Within ML-HSE06 with spin–orbit coupling, Al0.375Ga0.625As/Hg0.3125Zn0.6875S (substrate: Si0.25Ge0.75(001)) (remark: this method failed a lab check) is found to have a CBO (second layer relative to the first layer) of -0.78 eV.
GaAs0.6875Sb0.3125/In0.4375Ga0.5625As0.5P0.5 on InP(001) was studied in ML-HSE06 with spin–orbit coupling (remark: this method failed a lab check), where its CBO (second layer relative to the first layer) equals -0.03 eV.
Si0.25Ge0.6875Sn0.0625/Si0.28125Ge0.65625Sn0.0625 (substrate: Ge(001)) was studied in ML-HSE06 with spin–orbit coupling (remark: this method failed a lab check), where its CBO (second layer relative to the first layer) equals -0.03 eV.
In0.1875Al0.8125N/Al0.625Ga0.375N (substrate: GaN(0001)) was studied in ML-HSE06 with spin–orbit coupling (remark: this method failed a lab check), where its CBO (second layer relative to the first layer) equals 0.44 eV.
In0.25Al0.625Ga0.125As0.25P0.75/GaAs0.25P0.75 (substrate: GaAs(001)) was studied in ML-HSE06 with spin–orbit coupling (remark: this method failed a lab check), where its CBO (second layer relative to the first layer) equals 0.08 eV.
Within ML-HSE06 with spin–orbit coupling, In0.5Ga0.5P/Al0.5Ga0.5As on InP(001) (remark: this method failed a lab check) is found to have a CBO (second layer relative to the first layer) of 0.21 eV.
Within ML-HSE06 with spin–orbit coupling, In0.125Ga0.875Sb/zinc telluride (substrate: ZnTe(001)) (remark: this method failed a lab check) is found to have a CBO (second layer relative to the first layer) of 0.69 eV.
Within ML-HSE06 with spin–orbit coupling, CdSe0.75Te0.25/aluminum antimonide (substrate: InP0.625Sb0.375(001)) (remark: this method failed a lab check) is found to have a CBO (second layer relative to the first layer) of 1.19 eV.